Estimates, from a fitted model

# ML-estimated band-gap energy [electron-volts]; ML-estimated Young's modulus [GPa]; ML-estimated bulk modulus [GPa]; ML-estimated volume per atom [Å³ per atom]
CuCo(CN)4 3.08 30.1 43.0 16.53
Pnma NdMn0.6Cr0.4O3 1.26 182 163 11.75
Ca0.99Sr0.01H2 (Pnma, no. 62) 4.11 80 48.7 12.24
Cs2Ge2Zn3S8 3.46 38.0 24.8 26.3
KDySe4O10 4.19 42.3 30.1 16.06
Sn0.9824Pr0.1Te0.9 0.19 57 40.7 31.5
Rb4NdSc3Hg3Te11 1.37 33.7 24.2 34.3
LiRb3TiTe4 (P-43m, no. 215) 1.82 15.2 13.6 39.4
CaCu3Sn4O12 2.36 233 199 10.98
Al0.32In0.68P 2.14 96 76 23.7
BaSb7 (P21/c, no. 14) 0.36 36.4 27.1 33.7
ordered CsSnBr2.5Cl0.5 (Pm-3m, no. 221) 1.99 24.2 19.1 38.0
NaBi3(BrO2)2 2.82 56 47.7 19.42
Cs4CdCl6 5.46 18.8 14.5 35.5
AlAsS4 2.74 28.5 18.8 24.1
BaCuSe0.05Te0.95F (P4/nmm, no. 129) 2.37 55 50 22.8
MnC12 2.34 231 126 9.50
EuCd2Si0.4N1.6 0.95 120 89 17.07
Ni3Te5Pb2O18 2.75 136 93 12.69
Zr0.1Te2As2Se0.9 0.78 53 39.0 26.8
Ca8Ga2IrO14 1.56 133 124 12.74
AlP0.97Sb0.03 2.27 120 89 20.8
NiAs2S5 1.39 43.1 24.9 20.7
BaAsH3O4 (P21/c, no. 14) 5.05 42.3 32.9 13.06
NiV2SeO7 1.94 111 77 12.12
Na0.95Ag0.05Cl 6.74 33.1 24.9 22.6
ZnH4C3.6Nb0.4O4 3.44 27.4 19.6 10.92
KRb6B5P2S16 3.18 21.5 16.1 25.7
NaLu2TaO6 4.76 181 132 12.45
Ti0.4Si0.6O2 3.89 175 98 11.91
Hg7.5P0.24As3.76Cl6 1.83 29.5 30.4 25.8
GaN0.9997Zr0.0003 (F-43m, no. 216) 3.27 284 200 11.45